Estimated by a model fitted to DFT

4H-carborundum (P6₃mc), complex of a Ba-on-C substitution and the N interstitial by ML-HSE06 hybrid DFT (remark: shallow levels aren't counted) -> double donor level (+2/+1) above Ev 0.55 eV
diamond cubic Si (Fd-3m), Al on Si's site next to interstitial vanadium (V, which isn't a vacancy) by ML-estimated HSE06 hybrid DFT (remark: shallow levels aren't counted) -> donor level (+1/0) above Ev 0.88 eV
rutile GeO2 (P42/mnm), Sr on Ge's site next to interstitial H by estimated HSE06 hybrid DFT (remark: shallow levels aren't counted) -> acceptor level (0/-1) above Ev 1.11 eV
zinc blende aluminium arsenide, complex of a C-on-As substitution and a Ti-on-Al substitution by ML-HSE06 hybrid DFT (remark: shallow levels aren't counted) -> acceptor level (0/-1) above Ev 1.4 eV
m-zirconium oxide, complex of a F-on-O substitution and a Mn-on-Zr substitution by estimated HSE06 hybrid DFT (remark: shallow levels aren't counted) -> double donor level (+2/+1) above Ev 0.82 eV
o-hafnium dioxide (Pca2₁), complex of a Li-on-Hf substitution and a Lu-on-Hf substitution by ML-predicted HSE06 hybrid DFT (remark: shallow levels aren't counted) -> double acceptor level (-1/-2) above Ev 1.47 eV
wurtzite GaN (P63mc), Ba on Ga's site next to Hf on Ga's site by ML-predicted HSE06 hybrid DFT (remark: shallow levels aren't counted) -> donor level (+1/0) above Ev 0.67 eV
diamond-cubic germanium (Fd-3m), complex of substitutional Be and substitutional Ga by estimated HSE06 hybrid DFT (remark: shallow levels aren't counted) -> double acceptor level (-1/-2) above Ev 0.21 eV
2H-aluminium nitride, complex of a Si-on-N substitution and a Ti-on-Al substitution by ML-predicted HSE06 hybrid DFT (remark: shallow levels aren't counted) -> double acceptor level (-1/-2) above Ev 5.54 eV
HfZrO4 (Pc), Si on Hf's site next to Zn on Zr's site, an ordered alloy by ML-estimated HSE06 hybrid DFT (remark: shallow levels aren't counted) -> transition level (-2/-4) above Ev 5.29 eV
low quartz (silicon(IV) oxide), complex of a C-on-Si substitution and a Se-on-O substitution by surrogate HSE06 hybrid DFT (remark: shallow levels aren't counted) -> donor level (+1/0) above Ev 1.94 eV
beta-Si3N4 (P63/m), Nb on Si's site next to Ti on Si's site by ML-estimated HSE06 hybrid DFT (remark: shallow levels aren't counted) -> acceptor level (0/-1) above Ev 3.56 eV